Rough figures, taken from calculations and perturbed at random.

The approximate HSE06 + spin-orbit coupling number for the conduction-band offset (Hg0.0625Cd0.75Mg0.1875Se minus ZnTe) of the junction between zinc telluride and Hg0.0625Cd0.75Mg0.1875Se, pseudomorphic on ZnTe(001) is -1.44 eV.
The approximate DFT-r2SCAN number for the charge-state transition level (0/1−) referenced to the VBM of the beryllium–hafnium complex (BeAl–HfAl) in wurtzite AlN (P63mc) is 4.47 eV.
If approximate r2SCAN (VASP, relaxed) is used for Ga_Si in the film at the a-Ti0.50(Si,Ge)0.50/Si0.5Ge0.5 interface (sample 7, site 1, coordination: 1 Ge, 3 Si), the resulting E_seg relative to the bulk is about 0.00 eV.
Approximate DFT-r2SCAN E_bind (Ge_Si^{0} + Sn_Si^{0} ⇌ (Ge_Si–Sn_Si)^{0}, positive = bound) for the germanium–tin complex (GeSi–SnSi) in α-quartz SiO2 (P3221): -0.11 eV.
For the work of separation (WoS) for D03 LaMg3(111) covered by tetragonal CoPt(101), the approximate r2SCAN+rVV10 value is 3.3 J/m^2.
As for diffusion of copper-site platinum via copper vacancies in fcc Cu (Fm-3m), the vacancy–solute binding energy (positive values indicate attraction) with approximate DFT-r2SCAN comes out at -0.03 eV.
The approximate DFT-r2SCAN number for the grain boundary segregation free energy of B in Ag at 900 K is about -0.1 eV.
[approximate r2SCAN+rVV10 with HSE06 band edges] The valence-band offset (PtSe2 minus BiOCl) for a bismuth oxychloride/platinum diselenide van der Waals heterostructure (remark: this method failed a lab check: barrier for holes) is about 2.11 eV.
For a system consisting of N in place of As at the interface of AlAs on GaAs(001) (0.78×10¹⁴ per cm²), the approximate DFT-r2SCAN segregation energy from bulk GaAs is about -1.19 eV.
Evaluating the charge-state transition level (0/2−) referenced to the VBM for the hydrogen–hydrogen complex (H_i–H_i) in alpha-Al2O3 (R-3c) with approximate DFT-HSE06 gives 7.34 eV.
With approximate DFT-r2SCAN, the grain boundary segregation energy per defect for a Σ5(310) grain boundary in Cu with O in hole 1 and O in hole 2 is -1.12 eV.
For the indium–hydrogen complex (In_Zn–H_i) in cubic ZnSe, the metastable charge-state transition level (1+/0) referenced to the VBM at the approximate DFT-r2SCAN level of theory is 0.49 eV.
Question: For cobalt hopping between interstitial positions in hexagonal BN (P63/mmc, q=+1, unpaired electrons: 2), what is the barrier to migration along the (0 0 1) plane in approximate DFT-HSE06? Answer: 0.69 eV.
In the case of a tin diselenide/cadmium iodide van der Waals heterostructure (remark: this method failed a lab check: barrier for holes), the valence-band offset (CdI2 minus SnSe2) from approximate r2SCAN+rVV10 with HSE06 band edges is about -0.58 eV.
When H_i at the AlAs/GaAs(001) heterointerface (1.56×10¹⁴/cm²) (remark: a nearly equal site gives another shift) is treated with approximate DFT-HSE06, the change in band lineup (AlAs minus GaAs) is about -0.12 eV.
